Estimates, from a fitted model

Columns: ML-estimated volume per atom [Å³]; ML-estimated volume modulus [GPa]
KRb2AgF6: 18.16 33.6
KIn<sub>3</sub>H<sub>6</sub>S<sub>2</sub>O<sub>14</sub>: 11.05 44.5
Rb2Cd2Te3O12: 14.89 94
AuSIO<sub>3</sub>: 20.4 17.0
K<sub>2</sub>LiN: 24.8 21.5
NaCa2Mn5Si8O24: 11.76 106
NaMgI3: 34.1 17.7
Cs<sub>3</sub>Eu<sub>2</sub>Ga<sub>3</sub>O<sub>9</sub>: 17.66 70